Estimates, from a fitted model

# ML-estimated band gap [electron volts]; ML-estimated melting point [K]; ML-estimated thermal conductivity λ [W/mK]
S5Y2Zr (Pnma, No. 62) = 1.82 1800 1.83
Zr0.7Er0.3Br3 = 1.05 870 0.68
Cd2Ge1.96Sn0.04AsP3 = 1.50 1000 4.47
Er3CoPdS7 = 0.98 1500 1.37
Fe1.9Bi0.1O3 = 2.14 1700 7.3
GaSb0.79P0.21 = 0.89 1000 7.4
Ba0.27Sr1.73ZnWO6 = 3.64 1900 2.32
Ag3SBr0.21I0.79 = 1.04 900 0.219
CsTi2F7 = 5.28 1100 1.62
CsNbWSO7 = 3.10 1200 1.53
ScMnP2O6 = 4.26 1500 3.48
Tl3Nb2PSe11 (Cc) = 1.27 900 0.54
Ba2NiO6S = 3.94 1700 2.51
TaPO = 1.00 2000 7.5
Zn2Ge2W3N8 = 1.81 1800 10.9
Zn2In0.6Ga1.4S5 = 3.08 1400 2.63
ZnP1.8As0.2O6 = 6.34 1100 3.12
Tm0.2Gd1.8SeO2 = 3.46 2300 4.05
Pb0.9Sr0.1Te = 0.44 1200 1.26
Al5C2.82Zr0.18N (P63/mmc, No. 194) = 1.97 2100 9.9
K0.4Cs0.6EuSiS4 (P21) = 1.79 1200 1.18
As12Zn2Zr = 0.71 1000 1.98
Sb1.6Sc0.4S3 = 1.36 990 0.99
NiAg2SnSe4 = 0.85 900 0.57